orthorhombic Ta4NbRu (space group Cmmm, No. 65); ML-r2SCAN; Young's modulus: 239 GPa
V3GaP4Pt15Rh5 (space group P1); ML-r2SCAN; Young's modulus: 213 GPa
monoclinic Mg9Fe8B4N5 (space group P21/m, No. 11); ML-r2SCAN; Young's modulus: 191 GPa
tetragonal Ti4CoTeIr6 (space group I-4m2, No. 119); ML-r2SCAN; Young's modulus: 255 GPa
monoclinic CsRb2TlCl4 (space group P2/m, No. 10); ML-r²SCAN+rVV10; Young's modulus: 19.8 GPa
Ni2In2O5 (space group R3); ML-r2SCAN; Young's modulus: 186 GPa
orthorhombic SrTaO3 (space group Pnma, No. 62); ML-PBEsol; Young's modulus: 197 GPa
monoclinic Sr3Cd2Ag2Sb3Te (space group C2/m, No. 12); ML-r²SCAN+rVV10; Young's modulus: 62 GPa